Ge1 Sn1 Sr1 (P3m1) by ML-r2SCAN -> ε2 at 633 nm 15.1
P4 Sr3 Zn4 (Immm) by ML-r2SCAN -> ε2 at 633 nm 4.3
Cu1 Mg2 Sn6 (Cmmm) by ML-r2SCAN -> ε2 at 633 nm 23.7
P1 Sn1 Zr2 (P2_1/m) by ML-r2SCAN -> ε2 at 633 nm 18.4
Mg3 Mn1 Sc4 (P4/mmm) by ML-r2SCAN -> ε2 at 633 nm 13.7
zirconium diphosphide (Pnma) by ML-r2SCAN -> ε2 at 633 nm 16.3
Pt3 Y3 Zn1 (Cmcm) by ML-r2SCAN -> ε2 at 633 nm 13.7
Mo4 V1 (C2/m) by ML-r2SCAN -> ε2 at 633 nm 29.5